Learned estimates of DFT results for real and hypothetical materials (not simulated directly).

Within ML-r2SCANh, Mg4Si3As6Te (space group R3) (remark: without LO-TO splitting) is found to have a highest Γ-point phonon frequency of 400 1/cm.